# Values estimated by a neural network for real and hypothetical materials (not simulated directly)

Crystal; Symmetry; Case; Method; Remark; Result
Ba3V2O7; I4/mmm; -; ML-r2SCAN+U; -; hole effective mass 3.4 m_e
Ga3VAl6P2O18; #8; Ga/V site exchange, charge: 0; ML-r2SCAN+U; -; close anti-site pair energy 0.68 eV
Ca6SnBi6SeO16; Fm-3m; -; ML-DFT (r2SCAN); -; isotopically pure average lattice thermal conductivity at 300 K (r2SCAN, BTE) 2.34 W/(m·K)
CuLa; #204; -; ML-DFT (r2SCAN); without LO-TO splitting; ω_max(Γ) 136 1/cm